Machine-learning estimates, not calculations

{"compound": "I41md NbAs(101) on Fm-3m CdF2(111)", "method": "ML-estimated r2SCAN+rVV10", "remark": "this method failed a lab check: work of separation", "work of separation [J m-2]": 1.3}
{"compound": "TiTc(100)/CsBr(100)", "method": "ML-estimated r2SCAN+rVV10", "remark": "this method failed a lab check: work of separation", "work of separation [J m-2]": 0.6}
{"compound": "BaMg₂P₂(101̄1)/BaNiF₆(112̄0)", "method": "ML-estimated r2SCAN+rVV10", "work of separation [J m-2]": 2.2}
{"compound": "La(111)/NiGe(210)", "method": "ML-estimated r2SCAN+rVV10", "remark": "this method has passed no lab check, and failed one on pairs that react", "work of separation [J m-2]": 2.9}